# Estimates from a network trained on simulations for possibly hypothetical materials (not calculations)

ML-r2SCAN+U predicts that a triclinic MgFe₁₁O₁₈(101̄) slab (space group No. 1) has a position of filled surface states above the valence band edge of 0.164 eV. ML-r2SCAN+U predicts that a trigonal SrCaCoF₆(101̄2) slab (space group No. 163) has a position of filled surface states above the valence band edge of 0.326 eV. ML-r2SCAN+rVV10 gives the (101) surface of Rb4Os2OCl10 (space group I4/mmm) a position of filled surface states above the valence band edge of 0.128 eV. ML-r2SCAN+U gives the (0001) surface of CaGd2Sb2(PO4)6 (space group R-3) a position of filled surface states above the valence band edge of 0.356 eV. ML-r2SCAN gives a monoclinic Li₂BaW₂O₈(110) slab (space group No. 15) a position of filled surface states above the valence band edge of 0.395 eV. ML-r2SCAN predicts that an orthorhombic Mg₂OSe(010) slab (space group No. 59) has a position of filled surface states above the valence band edge of 0.488 eV. ML-r2SCAN gives the (-121) surface of ZnS2O7 (space group P-1) a position of filled surface states above the valence band edge of 0.62 eV. ML-r2SCAN predicts that an orthorhombic Sr₄B₂OAs₄(001) slab (space group No. 64) has a position of filled surface states above the valence band edge of 0.153 eV. ML-r2SCAN+U predicts that the (010) surface of Sr2CoWO6 (space group P21/c) has a position of filled surface states above the valence band edge of 0.208 eV. ML-r2SCAN predicts that a monoclinic Ba₂La(SiO₃)₃F(001) slab (space group No. 11) has a position of filled surface states above the valence band edge of 0.59 eV. ML-r2SCAN gives an orthorhombic Bi₃GaO₆(010) slab (space group No. 36) a position of filled surface states above the valence band edge of 0.201 eV. ML-r2SCAN predicts that a tetragonal La₂PrMgSbO₄(102) slab (space group No. 129) has a position of filled surface states above the valence band edge of 0.409 eV. ML-r2SCAN predicts that a tetragonal SrWS₄(001) slab (space group No. 88) has a position of filled surface states above the valence band edge of 0.119 eV. ML-r2SCAN gives an orthorhombic WSeS(001) slab (space group No. 18) a position of filled surface states above the valence band edge of 0.149 eV. ML-r2SCAN predicts that an orthorhombic SiO₂(001) slab (space group No. 60) has a position of filled surface states above the valence band edge of 0.71 eV. ML-r2SCAN gives a tetragonal SrCd₂(BO₃)₂(101) slab (space group No. 140) a position of filled surface states above the valence band edge of 0.268 eV. ML-r2SCAN gives a monoclinic GdTa₃O₉(201̄) slab (space group No. 11) a position of filled surface states above the valence band edge of 0.93 eV. ML-r2SCAN+U predicts that a trigonal BaMgFe₄O₈(0001) slab (space group No. 162) has a position of filled surface states above the valence band edge of 0.377 eV. ML-r2SCAN+U predicts that an orthorhombic NiV₂O₆(010) slab (space group No. 60) has a position of filled surface states above the valence band edge of 0.177 eV. ML-r2SCAN+rVV10 gives the (100) surface of HgCdAsBr (space group P2/m) a position of filled surface states above the valence band edge of 0.169 eV. ML-r2SCAN gives a tetragonal Ti₂Ga₄Pb₃O₁₅(001) slab (space group No. 123) a position of filled surface states above the valence band edge of 0.167 eV. ML-r2SCAN predicts that a tetragonal BaSrIr₂F₁₂(100) slab (space group No. 126) has a position of filled surface states above the valence band edge of 0.200 eV. ML-r2SCAN+rVV10 gives a rhombohedral Cs₃Tl₂Br₉(101̄4) slab (space group No. 167) a position of filled surface states above the valence band edge of 0.171 eV. ML-r2SCAN+U gives a triclinic Y₇Cu₁₆WO₃₂(110) slab (space group No. 1) a position of filled surface states above the valence band edge of 0.213 eV. ML-r2SCAN gives a tetragonal AgMg₂GaS₄(101) slab (space group No. 121) a position of filled surface states above the valence band edge of 0.337 eV. ML-r2SCAN+U predicts that an orthorhombic Cr₁₀Te₅Ir₂Ru₃O₄₀(100) slab (space group No. 65) has a position of filled surface states above the valence band edge of 0.177 eV. ML-r2SCAN predicts that a monoclinic BaSc₂F₈(101) slab (space group No. 5) has a position of filled surface states above the valence band edge of 0.471 eV. ML-r2SCAN predicts that a rhombohedral KAmF₆(0001) slab (space group No. 148) has a position of filled surface states above the valence band edge of 0.229 eV. ML-r2SCAN+U gives a triclinic MgFe₂(Sb₂O₇)₂(010) slab (space group No. 2) a position of filled surface states above the valence band edge of 0.370 eV. ML-r2SCAN predicts that a monoclinic Ba₂YCu₅Te₆(100) slab (space group No. 12) has a position of filled surface states above the valence band edge of 0.156 eV. ML-r2SCAN predicts that a monoclinic AgZnVO₄(110) slab (space group No. 14) has a position of filled surface states above the valence band edge of 0.364 eV. ML-r2SCAN gives the (112̄0) face of hexagonal SrAl₉ZrO₁₅(BO₃) (space group No. 176) a position of filled surface states above the valence band edge of 1.15 eV.